{"compound": "VF3 (vanadium(III) fluoride)", "space_group": "P-1", "method": "ML-r2SCAN+U", "bulk modulus [GPa]": 33.5}
{"compound": "Sc8P3OS3", "space_group": "R-3m", "method": "ML-DFT (r2SCAN)", "bulk modulus [GPa]": 100}